Rough figures, taken from calculations and perturbed at random.

Density functional theory with approximate r2SCAN meta-GGA puts the migration barrier in all three dimensions for vacancy-mediated Mo diffusion on the Zr sublattice in N1 Zr1 (Fm-3m, No. 225, rock-salt) (remark: The lowest form has the vacancy as far from the guest as the definition allows, so they may repel, and be kept together only by the definition) at about 4.6 eV.
Question: For the H_i defect in monoclinic Ga2O3 (remark: at or just beyond a band edge in HSE06), what is the trap level Et − Ev (+/−) in approximate HSE06 hybrid DFT? Answer: 4.1 eV.
For the rhombohedral InSe(0001)/tetragonal CuInSe2(101) interface, approximate r2SCAN+rVV10 with HSE06 band edges gives the valence band offset (InSe relative to CuInSe2) as about 0.10 eV.
Note that the approximate r2SCAN meta-GGA metastable trap level Et − Ev (0/−) for Zr_Hf–C_O in Hf1 O2 (Pca21, No. 29) is about 2.44 eV.
The approximate r2SCAN meta-GGA number for the solute segregation energy ΔE_seg referenced to a bulk-like site in Ge of Se substituting for Ge at the interface between GaAs and the Ge(110) substrate (1.46×10¹⁴/cm²) is -0.25 eV.
For the work per unit area to separate the interface into two free surfaces of orthorhombic P2O5(100) with a cubic Nb3Au(100) overlayer (remark: this method failed a lab check: work of separation), approximate r2SCAN+rVV10 yields 0.34 J/m².
This section concerns Cl hopping between interstitial positions in La2 O3 (P-3m1, No. 164, hexagonal, singly negative) (remark: In r2SCAN a form with the displaced host atom further from the guest, or the host further rearranged, lies up to 0.4 eV below the lowest compact form), whose 3D migration energy Em (upper bound) in approximate r2SCAN meta-GGA is 2.5 eV.
We consider Ti_Ga–N_O in monoclinic Ga2O3 (remark: at or just beyond a band edge in HSE06), for which the approximate HSE06 hybrid DFT trap level Et − Ev (0/−) is 3.91 eV.
According to approximate r2SCAN+rVV10 with HSE06 band edges, the conduction band offset (MoSTe relative to MoTe2) for MoSTe on MoTe2 equals 0.53 eV.
Note that the approximate r2SCAN+rVV10 with HSE06 band edges valence band offset (GeSe relative to HfS2) for monolayer HfS2 stacked on monolayer GeSe (remark: unreliable, as it has next to no gap; this method failed a lab check: barrier for holes) is 1.47 eV.
For the Ge0.875Sn0.125/Zn0.125Cd0.875S interface grown on Ge0.875Sn0.125(110), the approximate HSE06 + spin-orbit coupling valence band offset (Ge0.875Sn0.125 relative to Zn0.125Cd0.875S) is about 2.04 eV.
With approximate r2SCAN+rVV10, the work of separation without relaxation for monolayer WS2 on IrO2(110) is 0.18 J/m².
The approximate r2SCAN+rVV10 prediction for the work per unit area to separate the interface into two free surfaces of trigonal HfSe2(0001) with a rhombohedral CaCO3(0001) overlayer is 0.1 J/m².
